Learned estimates of DFT results (not calculations):

compound  space group  system  method  remark  result
Pm-3m TbMg(100) on P21/c TaON(100)  -  -  ML-r²SCAN+rVV10 with HSE06 band edges  this method failed a lab check; 4f levels left out  electron Schottky barrier 0.36 eV
LuCuTi3 intermetallic  I4mm  -  ML-r2SCAN meta-GGA  -  plasma energy ħω_p 2.76 eV
Ag2SnV3S6 (silver tin vanadium sulfide)  P-62m  -  ML-HSE06 hybrid DFT  -  predicted energy band gap 0.00 eV
Ba2Pb4Co6I3 (barium lead cobalt iodide)  P-6m2  (11-20) surface  an ML model of the study of adsorption in HSE06+D4 (starting from r²SCAN+rVV10's structures)  -  ΔE_ads of S (HSE06-D4) -1.60 eV
single-layer WSSe (Se side down)/In(001) interface  -  -  ML-r²SCAN+rVV10 with HSE06 band edges  this method failed a lab check  electron Schottky barrier 0.84 eV
a-HfO2 with a ZnFe overlayer  -  -  ML-r2SCAN meta-GGA  a learned potential made the glass  unrelaxed work of separation 0.98 J m⁻²
amorphous GeTeS (atomic ratio Ge:Te:S = 22:18:60)  -  -  ML-r²SCAN with HSE06's shift  a learned potential made the glass; this method failed a lab check  predicted band gap energy by the Tauc method 1.53 eV
single-layer MoSSe (Se side down)/Ti(10-11) interface  -  -  ML-r²SCAN+rVV10  -  unrelaxed work of separation W_sep 2.58 J m⁻²